# ML estimates for known or invented materials (not first-principles results)

Formula; Functional; Remark; Result
Ga2AsP(112) [zincblende (110)]/monoclinic alumina(100) interface; ML-r2SCAN+rVV10 with HSE06 band edges; -; barrier height for holes going from Ga2AsP to Al2O3 2.4 eV
TiNb3O6(10-11)/ScAl3N4(010) [wurtzite (11-20)] interface; ML-r2SCAN+rVV10 with HSE06 band edges; -; barrier height for holes going from TiNb3O6 to ScAl3N4 1.5 eV
sodium yttrium sulfide (0001)/SrZn2P2(0001) interface; ML-r2SCAN+rVV10 with HSE06 band edges; -; barrier height for holes going from NaYS2 to SrZn2P2 -0.9 eV
bismuth oxybromide (001)/cubic zinc sulfide (100) interface; ML-r2SCAN+rVV10 with HSE06 band edges; -; barrier height for holes going from BiOBr to ZnS -2.1 eV
zinc germanium arsenide (100)/indium phosphide (111)B interface; ML-r2SCAN+rVV10 with HSE06 band edges; -; barrier height for holes going from ZnGeAs2 to InP 0.5 eV
magnesium bromide (0001)/strontium stannate (010) interface; ML-r2SCAN+rVV10 with HSE06 band edges; -; barrier height for holes going from MgBr2 to SrSnO3 -1.4 eV
calcium orthostannate (010)/tetragonal hafnium oxide (001) interface; ML-r2SCAN+rVV10 with HSE06 band edges; -; barrier height for holes going from Ca2SnO4 to HfO2 0.3 eV
zinc diphosphide (001)/hexagonal molybdenum disulfide (0001) interface; ML-r2SCAN+rVV10 with HSE06 band edges; -; barrier height for holes going from ZnP2 to MoS2 0.3 eV
Pnnm RuSb2(110) on F-43m CdTe(110); ML-r2SCAN+rVV10 with HSE06 band edges; -; barrier height for holes going from RuSb2 to CdTe 0.3 eV
zinc germanium arsenide (100)/barium tungstate (001) interface; ML-r2SCAN+rVV10 with HSE06 band edges; -; barrier height for holes going from ZnGeAs2 to BaWO4 4.4 eV
lanthanum borate (011)/Ba3P2O8(0001) interface; ML-r2SCAN+rVV10 with HSE06 band edges; -; barrier height for holes going from LaBO3 to Ba3P2O8 0.0 eV
lanthanum bromide (10-10)/silicon(110) interface, lattice match 3; ML-r2SCAN+rVV10 with HSE06 band edges; -; barrier height for holes going from LaBr3 to Si -2.4 eV
lithium telluride (111)/Ba3P2O8(0001) interface; ML-r2SCAN+rVV10 with HSE06 band edges; -; barrier height for holes going from Li2Te to Ba3P2O8 2.7 eV
copper aluminum diselenide (110)/copper indium diselenide (110) interface; ML-r2SCAN+rVV10 with HSE06 band edges; -; barrier height for holes going from CuAlSe2 to CuInSe2 -0.3 eV
SnSb2Te4(0001)/molybdenum diselenide (0001) interface; ML-r2SCAN+rVV10 with HSE06 band edges; -; barrier height for holes going from SnSb2Te4 to MoSe2 0.6 eV
lead fluoride (111)/CaAgP(10-10) interface; ML-r2SCAN+rVV10 with HSE06 band edges; -; barrier height for holes going from PbF2 to CaAgP -4.2 eV
Rb2HgO2(001)/Rb2CaH4(001) interface; ML-r2SCAN+rVV10 with HSE06 band edges; -; barrier height for holes going from Rb2HgO2 to Rb2CaH4 0.1 eV
xenon(110)/copper indium telluride (110) interface; ML-r2SCAN+rVV10 with HSE06 band edges; -; barrier height for holes going from Xe to CuInTe2 -3.3 eV
rhodium(III) oxide (100)/cesium hexachlorostannate (111) interface; ML-r2SCAN+rVV10 with HSE06 band edges; -; barrier height for holes going from Rh2O3 to Cs2SnCl6 2.5 eV
indium(I) iodide (010)/zirconium disulfide (0001) interface; ML-r2SCAN+rVV10 with HSE06 band edges; -; barrier height for holes going from InI to ZrS2 1.5 eV
Pnma YF3(111) on Fm-3m PbS(100); ML-r2SCAN+rVV10 with HSE06 band edges; -; barrier height for holes going from YF3 to PbS -5.9 eV
rubidium germanium iodide (100)/SrMg2Bi2(0001) interface; ML-r2SCAN+rVV10 with HSE06 band edges; -; barrier height for holes going from RbGeI3 to SrMg2Bi2 -0.5 eV
Ia-3 Y2O3(110) on R-3m Ba3P2O8(0001); ML-r2SCAN+rVV10 with HSE06 band edges; -; barrier height for holes going from Y2O3 to Ba3P2O8 0.8 eV
Sr3Sn2O7(100)/Mg3NF3(100) interface; ML-r2SCAN+rVV10 with HSE06 band edges; -; barrier height for holes going from Sr3Sn2O7 to Mg3NF3 -0.9 eV
barium ditelluride (100)/cubic cadmium sulfide (110) interface; ML-r2SCAN+rVV10 with HSE06 band edges; -; barrier height for holes going from BaTe2 to CdS 1.7 eV
SrBi2O4(100)/silver copper sulfide (010) interface; ML-r2SCAN+rVV10 with HSE06 band edges; -; barrier height for holes going from SrBi2O4 to AgCuS -0.2 eV
dicopper tin trisulfide (010)/cesium dichloroiodide (10-11) interface; ML-r2SCAN+rVV10 with HSE06 band edges; -; barrier height for holes going from Cu2SnS3 to CsICl2 1.3 eV
copper scandium oxide (10-10)/tungsten diselenide (0001) interface; ML-r2SCAN+rVV10 with HSE06 band edges; -; barrier height for holes going from CuScO2 to WSe2 -0.7 eV
gallium arsenide (100)/zinc oxide (11-20) interface; ML-r2SCAN+rVV10 with HSE06 band edges; -; barrier height for holes going from GaAs to ZnO 2.0 eV
SmSI(0001)/copper indium sulfide (110) interface; ML-r2SCAN+rVV10 with HSE06 band edges; 4f levels left out; barrier height for holes going from SmSI to CuInS2 -1.1 eV
Li2PdO2(001)/indium phosphide (100) interface, lattice match 2; ML-r2SCAN+rVV10 with HSE06 band edges; -; barrier height for holes going from Li2PdO2 to InP -1.1 eV
boron phosphide (110)/tin dioxide (100) interface; ML-r2SCAN+rVV10 with HSE06 band edges; -; barrier height for holes going from BP to SnO2 2.7 eV